ML-r2SCAN+rVV10 gives Fm-3m ZrN(100) on Fm-3m K2Te(111) (remark: this method failed a lab check) a work of interfacial separation of 0.34 J m⁻².

ML-r2SCAN+rVV10 predicts that cubic CaTe(100) covered by tetragonal Sr2TiO4(001) (remark: this method failed a lab check) has a work of interfacial separation of 0.60 J m⁻².

ML-r2SCAN+rVV10 predicts that cubic Si(100) covered by trigonal Zr5Te6(11-20), coincidence cell 2 (remark: this method failed a lab check) has a work of interfacial separation of 1.71 J m⁻².

ML-r2SCAN+rVV10 gives P-1 Fe3Al2Si3(001) on Fddd TiGe2(010) (remark: this method failed a lab check) a work of interfacial separation of 2.87 J m⁻².

ML-r2SCAN+rVV10 gives tetragonal Ta2B(211) covered by orthorhombic AuSn4(001), coincidence cell 2 (remark: this method failed a lab check) a work of interfacial separation of 2.64 J m⁻².

ML-r2SCAN+rVV10 gives half-Heusler TmNiSb(110) covered by rhombohedral ZnPtF6(01-12) (remark: this method failed a lab check) a work of interfacial separation of 2.54 J m⁻².

ML-r2SCAN+rVV10 gives tetragonal PtS(110) covered by cubic AlAs(110) (remark: this method failed a lab check) a work of interfacial separation of 1.42 J m⁻².

ML-r2SCAN+rVV10 predicts that tetragonal CuGaSe2(110) covered by rock-salt HoS(100) (remark: this method failed a lab check) has a work of interfacial separation of 1.23 J m⁻².

ML-r2SCAN+rVV10 gives 4H SiC(11-20) covered by C15 HfMo2(100) (remark: this method failed a lab check) a work of interfacial separation of 4.40 J m⁻².

ML-r2SCAN+rVV10 gives orthorhombic BaSiO3(001) covered by rock-salt HoAs(100) (remark: this method failed a lab check) a work of interfacial separation of 0.73 J m⁻².

ML-r2SCAN+rVV10 predicts that hexagonal Na3P(0001) covered by cubic CdS(111)A (remark: this method failed a lab check) has a work of interfacial separation of 1.12 J m⁻².

ML-r2SCAN+rVV10 gives F-43m ZnSe(100) on P3121 AlAsO4(01-12) (remark: this method failed a lab check) a work of interfacial separation of 1.04 J m⁻².

ML-r2SCAN+rVV10 predicts that orthorhombic IrSi(101) covered by cubic Ir(111) (remark: this method failed a lab check) has a work of interfacial separation of 4.43 J m⁻².

ML-r2SCAN+rVV10 gives hexagonal WN(0001) covered by trigonal PtSe2(0001) (remark: this method failed a lab check) a work of interfacial separation of 2.40 J m⁻².

ML-r2SCAN+rVV10 predicts that tetragonal FePt(101) covered by tetragonal Ni3P(110) (remark: this method failed a lab check) has a work of interfacial separation of 3.28 J m⁻².

ML-r2SCAN+rVV10 predicts that monoclinic Y2SiO5(20-1) covered by rhombohedral RbNdSe2(10-14) (remark: this method failed a lab check) has a work of interfacial separation of 0.84 J m⁻².